Estimated by a model fitted to DFT

1. SrO(100)/LaNbO4(010) interface: ML-estimated r²SCAN+rVV10 interfacial work of separation 0.67 J/m2
2. ZrPtGe(101)/Ho(0001) interface: ML-estimated r²SCAN+rVV10 interfacial work of separation 3.47 J/m2
3. Os(0001)/Ni2Si(001) interface: ML-estimated r²SCAN+rVV10 interfacial work of separation 4.91 J/m2
4. Pm-3m HfIr3(111) on Pm-3m ZrRh3(111): ML-estimated r²SCAN+rVV10 interfacial work of separation 5.79 J/m2